Estimated by a model fitted to DFT

Fddd TiGe2(010) on R-3m Sb2Te2Se(0001) by estimated r2SCAN+rVV10 (remark: this method failed a lab check: work of separation) -> ideal work of separation 0.5 J/m2
OsSb₂(010)/CsHgF₃(100) junction by estimated r2SCAN+rVV10 -> ideal work of separation 1 J/m2
Si₂N₂O(010)/ZnGeO₃(0001) junction by estimated r2SCAN+rVV10 -> ideal work of separation 2.2 J/m2
Re(0001)/wolframite-type MgWO₄(010) by estimated r2SCAN+rVV10 (remark: this method failed a lab check: a work of adhesion's change between two substrates) -> ideal work of separation 1.1 J/m2
LaCu₂(0001)/Ba₃V₂O₈(0001) junction by estimated r2SCAN+rVV10 (remark: this method failed a lab check: work of separation) -> ideal work of separation 0.5 J/m2
ThTe(111)/Ni₃N(0001) junction by estimated r2SCAN+rVV10 -> ideal work of separation 4 J/m2
R-3c Zr3O(0001) on Pmc21 AlGaN2(100) [wurtzite (11-20)] by estimated r2SCAN+rVV10 (remark: this method failed a lab check: work of separation) -> ideal work of separation 3.5 J/m2
Pt(110)/CoGa(110) junction by estimated r2SCAN+rVV10 -> ideal work of separation 4.2 J/m2
TiB₂(101̄1)/NbB(111) junction by estimated r2SCAN+rVV10 -> ideal work of separation 5.1 J/m2
Co(0001)/molybdenum disilicide-type MoSi₂(101) by estimated r2SCAN+rVV10 (remark: this method has passed no lab check, and failed one on pairs that react) -> ideal work of separation 4.2 J/m2
PdCoO₂(0001)/SrPd₂(111) junction by estimated r2SCAN+rVV10 -> ideal work of separation 3.4 J/m2
P63/mmc Ti(10-10) on I4/mmm La2BiO2(103) by estimated r2SCAN+rVV10 -> ideal work of separation 2.3 J/m2
Zr₅Te₄(100)/AlAs(100) junction by estimated r2SCAN+rVV10 (remark: this method failed a lab check: work of separation) -> ideal work of separation 1.2 J/m2
Fm-3m PrH2(111) on Cmcm AgCuS(100) by estimated r2SCAN+rVV10 (remark: this method failed a lab check: work of separation) -> ideal work of separation 1.5 J/m2
HfB₂(112̄0)/ScSe(100) junction by estimated r2SCAN+rVV10 -> ideal work of separation 2.4 J/m2
P6/mmm AlB2(10-12) on Fm-3m YSb(100) by estimated r2SCAN+rVV10 -> ideal work of separation 1.4 J/m2
Cu₃Al(100)/GdNbO₄(221̄) junction by estimated r2SCAN+rVV10 (remark: this method failed a lab check: work of separation) -> ideal work of separation 1.2 J/m2
Nb₂B₃(010)/VRh₃(100) junction by estimated r2SCAN+rVV10 -> ideal work of separation 4.7 J/m2
W₂C(010)/HfRu(111) junction by estimated r2SCAN+rVV10 -> ideal work of separation 5.1 J/m2
Fddd TiSi2(001) on Fm-3m TbN(100) by estimated r2SCAN+rVV10 (remark: this method failed a lab check: work of separation) -> ideal work of separation 2 J/m2
PtIn₂(111)/YOF(0001) junction by estimated r2SCAN+rVV10 (remark: this method failed a lab check: work of separation) -> ideal work of separation 0.4 J/m2
P6/mmm YSi2(10-11) on Im-3m Fe(110) by estimated r2SCAN+rVV10 -> ideal work of separation 3.4 J/m2
Pt(111)/RuO₂(101) junction by estimated r2SCAN+rVV10 -> ideal work of separation 1.9 J/m2
Fd-3m Bi2Ru2O7(111) on Pm-3n Nb3Ge(111) by estimated r2SCAN+rVV10 -> ideal work of separation 3.7 J/m2
TaO₂(100)/Bi₄Se₃(0001) junction by estimated r2SCAN+rVV10 -> ideal work of separation 0.3 J/m2
HfIr₃(110)/AlGaAs₂(112) [zincblende (110)] junction by estimated r2SCAN+rVV10 (remark: this method failed a lab check: work of separation) -> ideal work of separation 3.7 J/m2
Ag(111)/PrMg(111) junction by estimated r2SCAN+rVV10 -> ideal work of separation 2 J/m2
Sn(110)/CaMg₂N₂(0001) junction by estimated r2SCAN+rVV10 (remark: this method failed a lab check: work of separation) -> ideal work of separation 0.9 J/m2
cubic La(111)/Dy(101̄1) junction by estimated r2SCAN+rVV10 -> ideal work of separation 1.9 J/m2
Pm-3m NbO(100) on Pa-3 PdAs2(100) by estimated r2SCAN+rVV10 -> ideal work of separation 3.2 J/m2
Ho(0001)/Co₂AlSi₂(0001) junction by estimated r2SCAN+rVV10 -> ideal work of separation 3.8 J/m2
WC(112̄0)/HfO₂(011) [Pbca] junction by estimated r2SCAN+rVV10 (remark: this method failed a lab check: work of separation) -> ideal work of separation 2.4 J/m2